Estimates, from a fitted model

# ML-estimated compression modulus [GPa]; ML-estimated thermal conductivity [W/(m K)]; ML-estimated melting point [K]
SrEr2Al2O7: 183, 3.47, 2100
Co2NiSi: 226, 31.1, 1500
Ti2MnSnGeC: 135, 6.8, 1700
AuPt (space group Pm-3m): 226, 116, 1600
ZnPtS3: 71, 6.5, 1200
Sr0.4Ba0.6S: 48.4, 3.29, 2100
CrAg3SnS5: 56, 0.352, 1100
Ba2CrReO6: 160, 3.62, 2000